Estimated by a model fitted to DFT

orthorhombic Ru₄Si₃(001)/orthorhombic Ca₃SiO(100) interface / ML-estimated r2SCAN+rVV10 (remark: this method failed a lab check: work of separation) / work per unit area to separate the interface into two free surfaces 2.1 J/m^2
cubic ZrC(100)/cubic YZn(100) interface / ML-estimated r2SCAN+rVV10 / work per unit area to separate the interface into two free surfaces 2.3 J/m^2
monoclinic LuTaO₄(010)/trigonal MgBr₂(0001) interface / ML-estimated r2SCAN+rVV10 / work per unit area to separate the interface into two free surfaces 0.2 J/m^2
cubic TmMg(100)/cubic LiCl(100) interface / ML-estimated r2SCAN+rVV10 (remark: this method failed a lab check: work of separation) / work per unit area to separate the interface into two free surfaces 0.7 J/m^2
hexagonal WC(112̄0)/B2 YAg(100) interface / ML-estimated r2SCAN+rVV10 / work per unit area to separate the interface into two free surfaces 3.8 J/m^2
orthorhombic Cr₃C₂(101)/tetragonal ZnSnP₂(101) interface / ML-estimated r2SCAN+rVV10 (remark: this method failed a lab check: work of separation) / work per unit area to separate the interface into two free surfaces 2.5 J/m^2
Ti(0001)–Y₂SiO₅(1̄11) interface / ML-estimated r2SCAN+rVV10 (remark: this method failed a lab check: a work of adhesion's change between two substrates) / reversible work per unit area to separate the interface into two free surfaces 2 J/m^2
anti-ThCr2Si2-type Gd₂BiO₂(001)/cubic YMg(111) interface / ML-estimated r2SCAN+rVV10 / work per unit area to separate the interface into two free surfaces 2.7 J/m^2
tetragonal TiAl₃(001)/bcc Ta(110) interface / ML-estimated r2SCAN+rVV10 / work per unit area to separate the interface into two free surfaces 4.7 J/m^2
tetragonal Mo₃B₂(201)/pyrite-type CuS₂(100) interface / ML-estimated r2SCAN+rVV10 / work per unit area to separate the interface into two free surfaces 2.7 J/m^2
cubic Nb₃Sn(110)/tetragonal ZrS(001) interface / ML-estimated r2SCAN+rVV10 / work per unit area to separate the interface into two free surfaces 2.2 J/m^2
rhombohedral MoS₂(0001)/rhombohedral Th₃N₄(0001) interface / ML-estimated r2SCAN+rVV10 / work per unit area to separate the interface into two free surfaces 0.6 J/m^2
orthorhombic Bi₂TeO₅(100)/tetragonal BaO₂(001) interface / ML-estimated r2SCAN+rVV10 / work per unit area to separate the interface into two free surfaces 0.5 J/m^2
Ti(0001) on MoB(110) (α-MoB structure) / ML-estimated r2SCAN+rVV10 (remark: this method has passed no lab check, and failed one on pairs that react) / reversible work per unit area to separate the interface into two free surfaces 4.9 J/m^2
AgMg(110)–PtCoO₂(112̄0) interface / ML-estimated r2SCAN+rVV10 (remark: this method has passed no lab check, and failed one on pairs that react) / reversible work per unit area to separate the interface into two free surfaces 2.7 J/m^2
CuAu(101)–InTaO₄(1̄11) interface / ML-estimated r2SCAN+rVV10 (remark: this method failed a lab check: a work of adhesion's change between two substrates) / reversible work per unit area to separate the interface into two free surfaces 1 J/m^2
cubic NaBr(100)/cation-ordered rock-salt Li₃NbO₄(100) interface / ML-estimated r2SCAN+rVV10 / work per unit area to separate the interface into two free surfaces 0.3 J/m^2
cubic LaPb₃(100)/ferroelectric orthorhombic HfO₂(100) interface / ML-estimated r2SCAN+rVV10 (remark: this method failed a lab check: work of separation) / work per unit area to separate the interface into two free surfaces 1.2 J/m^2
Ia-3 Pr2O3(100) on I-42d SiO2(001) / ML-estimated r2SCAN+rVV10 / work per unit area to separate the interface into two free surfaces 2.3 J/m^2
I4/mcm TiSb2(110) on Fm-3m NaCl(100) / ML-estimated r2SCAN+rVV10 (remark: this method failed a lab check: work of separation) / work per unit area to separate the interface into two free surfaces 0.3 J/m^2
P4/mbm Hf3Ge2(100) on C2/m Lu2Si2O7(110) / ML-estimated r2SCAN+rVV10 (remark: this method failed a lab check: work of separation) / work per unit area to separate the interface into two free surfaces 1.6 J/m^2
rock-salt NdTe(100)/tetragonal ZnF₂(110) interface / ML-estimated r2SCAN+rVV10 (remark: this method failed a lab check: work of separation) / work per unit area to separate the interface into two free surfaces 1.1 J/m^2
orthorhombic Ta₃N₅(110)/trigonal SrSb₂O₆(101̄2) interface / ML-estimated r2SCAN+rVV10 / work per unit area to separate the interface into two free surfaces 1.6 J/m^2
I4/mcm Hf2Ge(211) on Cmcm V2B3(010) / ML-estimated r2SCAN+rVV10 / work per unit area to separate the interface into two free surfaces 4.3 J/m^2